Surrogate-model predictions for real and hypothetical materials (not first-principles results):

* monoclinic K₂MgTa₂W₂O₁₃ (#6): ML-r²SCAN ΔHf -2.72 eV per atom
* tetragonal Mn₃Co₄Ni₂(114) slab (#122): ML-RPBE hydrogen adsorption energy calculated with the RPBE functional -0.55 eV
* Te-doped Al at 750 K: ML-r²SCAN grain boundary segregation free energy -1.07 eV
* I-42m Cu2ZnGeSe4(001) on I4mm Pb2ZrTiO6(110) [perovskite (100)]: ML-r2SCAN+rVV10 with HSE06 band edges barrier height for holes going from the film to the substrate 0.92 eV
* FeP₂(010) (Pnnm) with a NiGe(101) (Pnma) overlayer, coincidence cell 3: ML-r2SCAN+rVV10 with HSE06 band edges (remark: this method failed a lab check) n-type Schottky barrier 0.33 eV
* orthorhombic Co₂Ge (#62), Ge–Co antisite pair, charge: 0: ML-r²SCAN ΔE for site exchange of a nearby atom pair 1.82 eV
* PbTiO₃/Ca₀.₅Pb₀.₅SnO₃ heterojunction, strained to PbSnO₃ (001): an ML model of a dielectric-dependent hybrid + spin-orbit coupling (remark: this method failed a lab check) barrier height for electrons going from the first layer to the second layer 0.50 eV
* triclinic B₉H₁₁FRb₂O₃ (#2): ML-r2SCAN+rVV10 effective mass of holes 16.7 m0
* orthorhombic Bi₂MoO₆ (#41): ML-HSE06 predicted band-gap energy 3.04 eV
* orthorhombic CaB₂As₃N₃ (#36): ML-r²SCAN clamped-ion permittivity ε∞ computed with the r2SCAN functional 6.64
* CdS(101̄0) with a TaB overlayer: ML-r²SCAN interface energy per unit area 1.53 J m-2
* GdRuC2 (Amm2): ML-r²SCAN intraband plasma frequency 3.31 eV
* orthorhombic Y₃Ni₂B₄HO₁₃ (#31): ML-HSE06 predicted band-gap energy 4.58 eV
* Al₃Sc(111)/TaN(101̄0) (tungsten carbide structure) interface: ML-r2SCAN+rVV10 (remark: this method failed a lab check) work of separation 2.27 J m-2
* tetragonal Ir₁₄Au(111) slab (#136): ML-r²SCAN surface energy γ 2.48 J m-2
* InBAl2Sb4 (P-42m), (001) surface: ML-r2SCAN+rVV10 surface energy γ 0.82 J m-2
* hexagonal TbY₁₈Cr₆Fe₆Ge₉(112̄2) slab (#191): ML-r²SCAN surface energy γ 1.32 J m-2
* tetragonal HfIr₄Al₃ (#123), V_Ir (q = 0) center, Ir-rich growth conditions: ML-r²SCAN ΔEf 1.38 eV
* tetragonal In₈AlAs₉ (#119), Ni_In center: an ML model of the study of a defect (r2SCAN, against HSE06's band edges, with one trapped carrier's self-interaction removed) (remark: further charges may be stable) defect formation enthalpy at mid-gap EF under the growth conditions most favourable to the defect 1.71 eV
* Nd5AsSe4 (Immm), neutral Se vacancy, Se-rich: ML-r²SCAN ΔEf 4.55 eV
* trigonal Si₃W₂S₁₂ (#157): ML-r2SCANh (remark: without LO-TO splitting) top zone-centre optical mode 612 1/cm
* amorphous ZrO₂ covered by Hf₃Sc: ML-r²SCAN (remark: a learned potential made the glass) unrelaxed work of separation 4.57 J m-2
* Al₂O₃(100) (C2/m) with an YSe(100) (Fm3̄m) overlayer: ML-r2SCAN+rVV10 with HSE06 band edges (remark: this method failed a lab check) n-type Schottky barrier 1.12 eV
* AgAuSn2 (P21/m), neutral Ag vacancy, Ag-rich: ML-r²SCAN ΔEf 0.43 eV
* amorphous Zn₀.₉Ga₀.₁O₁.₀₅/1L MoTe₂ stack: ML-r2SCAN with hybrid band edges (remark: a learned potential made the glass; this method failed a lab check) conduction band offset (insulator minus the semiconductor) -0.01 eV
* rhombohedral Tm₅ZnRu₆ (#160): ML-r²SCAN intraband plasma frequency 3.77 eV
* hexagonal AuPb(112̄1) slab (#194): ML-r²SCAN work function φ 4.10 eV
* SrCaGe(100) (Pnma) with an Au(100) (Fm3̄m) overlayer, coincidence cell 3: ML-r2SCAN+rVV10 with HSE06 band edges (remark: this method failed a lab check) n-type Schottky barrier 0.61 eV
* amorphous La0.6Al0.4O1.09N0.27 on SiGe: ML-r2SCAN with hybrid band edges (remark: a learned potential made the glass; this method failed a lab check) conduction band offset (insulator minus the semiconductor) 1.82 eV
* NaMgAs(101) (P4/nmm)/RbF(100) (Fm3̄m), coincidence cell 2: ML-r2SCAN+rVV10 (remark: this method failed a lab check) work of separation 0.49 J m-2
* amorphous Al₂O₃ covered by AuZr, interfacial oxygen 7 nm⁻²: ML-r²SCAN (remark: a learned potential made the glass) unrelaxed work of separation 3.40 J m-2
* tetragonal SiS₂ (#122), P_Si center: ML-r2SCAN with HSE06 band edges (remark: further charges may be stable) trap level Et − Ev (+1/0) 2.73 eV